YRu2B2 in Fddd, (111) surface by ML-r2SCAN meta-GGA -> work function φ 3.32 eV
monolayer ZrS3 on Pb(111) by ML-r²SCAN+rVV10 -> work of adhesion W$_{adh}$ for rigid separation 0.42 J/m²
yttrium fluoride (010) (β-YF3 structure)–iridium (001) interface by ML-r²SCAN+rVV10 with HSE06 band edges -> Φ$_{Bn}$ 4.53 eV
Cs$_{2}$Zn$_{3}$SiP$_{4}$ in Ibam, no. 72 by ML-r²SCAN+rVV10 -> estimated bandgap 0.98 eV
ordered CsCuSe$_{0.5}$S$_{0.5}$ in Amm2, no. 38, (120) face, from the bulk band edges by ML-r²SCAN+rVV10 -> valence band maximum below the vacuum level 3.37 eV
K3Na2Sr3Nb4Mo4O24 in P-43m, (110) surface by ML-r2SCAN meta-GGA -> work function φ 3.84 eV
zirconium silicon sulfide contact to 1L-PdS$_{2}$ by ML-r²SCAN+rVV10 with HSE06 band edges (remark: this method failed a lab check) -> Φ$_{Bn}$ 0.83 eV
Rb4Fe3AsPt2O13 in Pm by ML-r²SCAN+U -> K$_{0}$ 73 GPa